Surrogate-model predictions

V(110) on Sc-ended ScB2(0001) (aluminium diboride structure) by ML-estimated r2SCAN+rVV10 (remark: this method has passed no lab check, and failed one on pairs that react) → work of interfacial separation per unit area 3.6 J/m^2
P6_222 CrSi2(10-10) covered by P4_2/mnm ZnF2(110) by ML-estimated r2SCAN+rVV10 → interface separation energy 1.35 J/m^2
I-42m Cu2WS4(001) covered by Pnma CaTiO3(010) by ML-estimated r2SCAN+rVV10 → interface separation energy 0.49 J/m^2
Pm-3m BaZrO3(110) covered by Pmmn CrSBr(001) by ML-estimated r2SCAN+rVV10 → interface separation energy 0.3 J/m^2
C49-structured TiSi2(111) with an Os(0001) overlayer by ML-estimated r2SCAN+rVV10 (remark: this method has passed no lab check, and failed one on pairs that react) → work of interfacial separation per unit area 4.14 J/m^2
Cmcm CaAg(001) on I4/mmm Pa(110) by ML-estimated r2SCAN+rVV10 → interface separation energy 2.11 J/m^2
I-43m Pd16S7(110) on P4/mmm TaRu(101) by ML-estimated r2SCAN+rVV10 → interface separation energy 3.94 J/m^2
P4/nmm BaHfN2(001) covered by P4/nmm SrHBr(001) by ML-estimated r2SCAN+rVV10 → interface separation energy 0.42 J/m^2
P-3m1 MgCl2(0001) covered by P4_2/ncm AuI(001) by ML-estimated r2SCAN+rVV10 → interface separation energy 0.17 J/m^2
Fd-3m LaNi2(111) covered by Fm-3m LaH2(111) by ML-estimated r2SCAN+rVV10 → interface separation energy 1.4 J/m^2
Pmmn RuB2(110) covered by Cmcm HfSi2(010) by ML-estimated r2SCAN+rVV10 → interface separation energy 3.32 J/m^2
Im-3m K(100) covered by Fd-3m NdMg2(100) by ML-estimated r2SCAN+rVV10 → interface separation energy 0.69 J/m^2
Pm-3m NdHg(111) on P6322 Ni3N(0001) by ML-estimated r2SCAN+rVV10 → interface separation energy 3.27 J/m^2
P4/mmm TiAl(110) on Cmc21 BaZnF4(010) by ML-estimated r2SCAN+rVV10 (remark: this method failed a lab check: work of separation) → interface separation energy 0.73 J/m^2
Fd-3m ZrMo2(111) covered by P6_3/mmc Ta3AlC2(0001) by ML-estimated r2SCAN+rVV10 → interface separation energy 6.24 J/m^2
N-terminated tungsten carbide-structured TaN(10−12) with a Na(110) overlayer by ML-estimated r2SCAN+rVV10 (remark: this method has passed no lab check, and failed one on pairs that react) → work of interfacial separation per unit area 1.36 J/m^2
P6_3/mmc Ti2GaN(0001) covered by Pm-3m TiIr3(111) by ML-estimated r2SCAN+rVV10 → interface separation energy 6 J/m^2
P4_2/mnm GeO2(101) covered by P6/mmm ThIr5(11-21) by ML-estimated r2SCAN+rVV10 (remark: this method failed a lab check: work of separation) → interface separation energy 2.42 J/m^2
Pnnm PtO2(100) covered by P4_2/nmc ZrO2(100) by ML-estimated r2SCAN+rVV10 → interface separation energy 1.86 J/m^2
Fd-3m MgIn2S4(100) covered by I4/mmm In(110) by ML-estimated r2SCAN+rVV10 (remark: this method failed a lab check: work of separation) → interface separation energy 0.84 J/m^2
Fddd TiSi2(001) covered by P6_3/mmc Hf(10-10) by ML-estimated r2SCAN+rVV10 → interface separation energy 3.8 J/m^2
Fm-3m Pb(111) covered by Pm-3m FeRh(110) by ML-estimated r2SCAN+rVV10 → interface separation energy 2.18 J/m^2
Pm-3m TiRu(100) covered by Fd-3m LiGa(100) by ML-estimated r2SCAN+rVV10 → interface separation energy 4.14 J/m^2
Fdd2 Ba3P4(110) covered by Fm-3m TbTe(100) by ML-estimated r2SCAN+rVV10 (remark: this method failed a lab check: work of separation) → interface separation energy 0.73 J/m^2
Cmcm TiSi2(010) on Pm-3n Mo3Ge(100) by ML-estimated r2SCAN+rVV10 → interface separation energy 4.63 J/m^2
Cmcm NaAlF4(010) covered by Pbcn Rh2O3(010) by ML-estimated r2SCAN+rVV10 → interface separation energy 0.43 J/m^2
P6_422 TaSi2(0001) covered by P6_3/mmc Tm(0001) by ML-estimated r2SCAN+rVV10 → interface separation energy 3.55 J/m^2
Pm-3m ErMg(110) covered by Pm-3m ScRh3(100) by ML-estimated r2SCAN+rVV10 → interface separation energy 4.24 J/m^2
Fd-3m ScNi2(110) on P63/mmc Ti2AlC(0001) by ML-estimated r2SCAN+rVV10 → interface separation energy 4.39 J/m^2
P63/mmc Cr2AlC(0001) on Fm-3m YSe(100) by ML-estimated r2SCAN+rVV10 → interface separation energy 2.12 J/m^2
Cmcm NbB(010) covered by Cmcm Hf3AlN(001) by ML-estimated r2SCAN+rVV10 → interface separation energy 4.37 J/m^2
P2_1/c Co2Al9(101) covered by I4/mmm TaNi2(001) by ML-estimated r2SCAN+rVV10 → interface separation energy 4.17 J/m^2